Machine-learning estimates, not calculations

RuP₂(010) [Pnnm]/InF₃(011̄2) [R3̄c] by ML-estimated r²SCAN+rVV10 -> work of interfacial separation 1.16 J/m²
CoSn₂(101) [I4/mcm]/CuAl(101̄) [C2/m] by ML-estimated r²SCAN+rVV10 -> work of interfacial separation 1.93 J/m²
ScPt(111) [Pm3̄m]/SiS₂(100) [Ibam] by ML-estimated r²SCAN+rVV10 (remark: this method failed a lab check: work of separation) -> work of interfacial separation 0.56 J/m²
NiGe(001) [Pnma]/PtGe₂(101) [Pnnm] by ML-estimated r²SCAN+rVV10 -> work of interfacial separation 2.05 J/m²
NdCd(110) [Pm3̄m]/B₆O(011̄2) [R3̄m] by ML-estimated r²SCAN+rVV10 (remark: this method failed a lab check: work of separation) -> work of interfacial separation 2.9 J/m²
R-3m HgIn(11-20) on Pm-3m MgPd(110) by ML-estimated r²SCAN+rVV10 -> work of interfacial separation 1.8 J/m²
Ta(110)–PbO(001) (litharge structure) interface by ML-estimated r²SCAN+rVV10 (remark: this method failed a lab check: a work of adhesion's change between two substrates) -> work of separation (WoS) 0.81 J/m²
NbN(100) [Fm3̄m]/Zr₃O(101̄1) [R3̄c] by ML-estimated r²SCAN+rVV10 -> work of interfacial separation 2.73 J/m²